Estimates for ideal, clean interfaces

Q: What does ML-r²SCAN+rVV10 give for bcc Nb(111) deposited on hexagonal Zr3Al3C5(0001)?
A: The work of separation is 3 J/m².

Q: What does ML-r²SCAN+rVV10 give for A15 Cr3Si(110) deposited on hexagonal HfB2(10-11)?
A: The work of separation is 5 J/m².

Q: What does ML-r²SCAN+rVV10 give for hexagonal MgB2(10-11) deposited on rhombohedral NaRhO2(10-14) (remark: this method failed a lab check: work of separation)?
A: The work of separation is 2.4 J/m².

Q: What does ML-r²SCAN+rVV10 give for TaN(10-10) (P-62m) deposited on corundum-type Mg4Nb2O9(0001) (remark: this method failed a lab check: work of separation)?
A: The work of separation is 2.2 J/m².

Q: What does ML-r²SCAN+rVV10 give for cubic CeO2(110) deposited on orthorhombic SiS2(110)?
A: The work of separation is 0.3 J/m².

Q: What does ML-r²SCAN+rVV10 give for tetragonal BaSrTi2O6(110) [perovskite (100)] deposited on tetragonal MgH2(101)?
A: The work of separation is 1.2 J/m².

Task: estimate the ML-r²SCAN+rVV10 result for cubic Pd3Sn(110) deposited on rhombohedral AlF3(10-14) (remark: this method failed a lab check: work of separation).
Answer: work of separation 0.5 J/m²

Q: What does ML-r²SCAN+rVV10 give for orthorhombic AuSn4(010) deposited on cubic LaMg(100)?
A: The work of separation is 2.6 J/m².

Task: estimate the ML-r²SCAN+rVV10 result for hexagonal Be(0001) deposited on hcp Os(10-11).
Answer: work of separation 5.3 J/m²

Task: estimate the ML-r²SCAN+rVV10 result for cubic KBr(100) deposited on cubic BaZrO3(100).
Answer: work of separation 0.4 J/m²

Q: What does ML-r²SCAN+rVV10 give for C15 YNi2(111) deposited on zinc-blende AlSb(111)B (remark: this method failed a lab check: work of separation)?
A: The work of separation is 3.1 J/m².

Task: estimate the ML-r²SCAN+rVV10 result for tetragonal ZrSiS(001) deposited on tetragonal BaMoO4(001) (remark: this method failed a lab check: work of separation).
Answer: work of separation 0.4 J/m²

Q: What does ML-r²SCAN+rVV10 give for Pm-3m RuAl(111) on Im-3m Na(100)?
A: The work of separation is 1.7 J/m².

Q: What does ML-r²SCAN+rVV10 give for pyrite-type PdSb2(100) deposited on tetragonal Ta2Se(001)?
A: The work of separation is 0.5 J/m².

Q: What does ML-r²SCAN+rVV10 give for cubic LaH2(111) deposited on hexagonal Ti2GaC(0001)?
A: The work of separation is 2.2 J/m².

Task: estimate the ML-r²SCAN+rVV10 result for hexagonal Hf5Al3N(10-10) deposited on cubic LaPt2(110).
Answer: work of separation 3.4 J/m²